ML-r2SCAN gives AlCd2LiS4 (I-42m) a hole effective mass of 1.25 m_e.
ML-r2SCAN, quasi-harmonic to first order gives AlBeBO4 (R-3) a direction-averaged linear expansion coefficient αL(300 K) computed with the r2SCAN functional of 2.4 ×10⁻⁶ K⁻¹.
ML-r2SCAN gives BeTa4N2 (P4/nmm) a ρ(300 K) of 31.0 μΩ-cm.
ML-r2SCAN+rVV10 gives PaCe2Tl2Te6 (C2/m) a CBM effective mass of 14.0 m_e.
ML-r2SCAN predicts that melt-quenched amorphous Ge0.32Si0.19Te0.06Se0.43 (remark: a learned potential made the glass) has a dielectric constant κ (static) of 13.8.
ML-r2SCAN gives SiIrSn3 (I4mm) (remark: without LO-TO splitting) a highest phonon wavenumber at q = 0 (without LO–TO splitting) of 323 cm⁻¹.
ML-r2SCAN+U+rVV10 predicts that Y2Bi2B3SbO12 (Pnma) has a predicted E_gap of 3.32 eV.
ML-r2SCAN+rVV10 gives MoW2S6 (P-6m2) (remark: without LO-TO splitting) a highest phonon wavenumber at q = 0 (without LO–TO splitting) of 468 cm⁻¹.
ML-r2SCAN predicts that Mg2PbBa3Si4O14 (Cm) (remark: without LO-TO splitting) has a highest phonon wavenumber at q = 0 (without LO–TO splitting) of 1026 cm⁻¹.
ML-HSE06 on a learned potential's paths gives Cl migration by the vacancy mechanism in NiCl2 (P42/mnm) (charge: -1, path: the easiest) a migration barrier Em of 1.05 eV.
ML-r2SCAN on a learned potential's paths gives O interstitial migration in SnGa4TiMg2O12 (P-1) (path: the easiest) a migration barrier Em of 1.14 eV.
ML-r2SCAN with HSE06 band edges gives the interface between Ta5Si3 and AlN(000-1) (remark: this method failed a lab check) a barrier height ΦBn of 2.42 eV.